SbAs (antimony arsenide) in F-43m, neutral arsenic vacancy, As-rich by ML-r2SCAN+rVV10 → defect formation enthalpy ΔH_f 1.18 eV
CsErZnS3 in Cmcm, at 300 K by ML-r2SCAN+rVV10 → phonon thermal conductivity of the isotopically pure crystal 2.37 W/m·K